Sr₂SnB₆O₁₂ (101̄1) surface (R3̄), from the bulk band edges | ML-HSE | ionization potential: 6.69 eV
Lu₂Si₂O₇ (001) surface (C2/m), from the bulk band edges | ML-r²SCAN | ionization potential: 7.44 eV
Ca₄Sn₃O₁₀ (001) surface (I4/mmm), from the bulk band edges | ML-HSE | ionization potential: 5.97 eV
Rb₄Al₄Si₁₉ (011̄2) surface (R3c), from the bulk band edges | ML-r²SCAN | ionization potential: 3.79 eV
ZnAl₂Se₂S₂ (100) surface (C2), from the bulk band edges | ML-r²SCAN | ionization potential: 7.27 eV
chalcopyrite-ordered GaSb₀.₅As₀.₅ (110) surface, from the bulk band edges | ML-HSE | ionization potential: 5.01 eV
Co3Mn5O16 (Cm), (11-1) surface, from the bulk band edges | ML-r2SCAN+U | ionization potential: 7.43 eV
Ac2ScAlS6 (P21/c), (010) surface, from the bulk band edges | ML-HSE | ionization potential: 6.66 eV
RbNaGeO₃ (010) surface (Pna2₁), from the bulk band edges | ML-HSE | ionization potential: 4.78 eV
TlZnP₃O₉ (110) surface (Pbcm), from the bulk band edges | ML-r²SCAN | ionization potential: 7.90 eV
BaSi(PO4)2 (C2/m), (100) surface, from the bulk band edges | ML-HSE | ionization potential: 10.40 eV
BaCaSn (101) surface (Pnma), from the bulk band edges | ML-HSE | ionization potential: 2.78 eV
ZnMo₂O₄ (011) surface (Imma), from the bulk band edges | ML-HSE | ionization potential: 3.88 eV
RbTiCdAs2 (Cmme), (110) surface, from the bulk band edges | ML-HSE | ionization potential: 3.29 eV
MgSiO₃ (0001) surface (R3̄), from the bulk band edges | ML-r²SCAN | ionization potential: 5.47 eV
Li₂TeO₃ (133̄) surface (C2/c), from the bulk band edges | ML-HSE | ionization potential: 6.52 eV
RaCa6Mg3Ti4O18 (P3m1), (01-12) surface, from the bulk band edges | ML-r²SCAN | ionization potential: 5.28 eV
Sc₂SnO₅ (011) surface (Cmcm), from the bulk band edges | ML-r²SCAN | ionization potential: 6.90 eV
AgAlTe₂ (001) surface (I4̄2d), from the bulk band edges | ML-HSE | ionization potential: 5.92 eV
Cs2CaZn2S4 (C2/m), (40-1) surface, from the bulk band edges | ML-HSE | ionization potential: 4.97 eV
SnTe₂SO₉ (011̄8) surface (R3m), from the bulk band edges | ML-HSE | ionization potential: 8.72 eV
Dy₃AgGeS₇ (101̄0) surface (P6₃), from the bulk band edges | ML-r²SCAN (remark: 4f levels left out) | ionization potential: 5.87 eV
BiSb7S12 (C2/m), (001) surface, from the bulk band edges | ML-r2SCAN+rVV10 | ionization potential: 5.83 eV
Y₂Si₂Te₇ (010) surface (P2₁/c), from the bulk band edges | ML-r²SCAN | ionization potential: 5.43 eV
Mg₂ZnS₃ (010) surface (Cc), from the bulk band edges | ML-r2SCAN+rVV10 | ionization potential: 6.66 eV
Sr₃In₂As₄ (012) surface (Pnnm), from the bulk band edges | ML-HSE | ionization potential: 3.69 eV
MgTa₂O₅ (110) surface (Cmc2₁), from the bulk band edges | ML-HSE | ionization potential: 3.78 eV
VSb₂TeAs₂S₄ (0001) surface (R3), from the bulk band edges | ML-r2SCAN+rVV10 | ionization potential: 5.11 eV
MgS (112) surface (I4/mcm), from the bulk band edges | ML-r2SCAN+rVV10 | ionization potential: 6.15 eV
BaCeN₂ (010) surface (Cm), from the bulk band edges | ML-HSE | ionization potential: 2.68 eV
C₁₆H₉CrMnO₇ (011̄) surface (P1̄), from the bulk band edges | ML-r²SCAN | ionization potential: 5.43 eV
Ba₂Ga₂O₅ (100) surface (P2₁/c), from the bulk band edges | ML-r²SCAN | ionization potential: 4.77 eV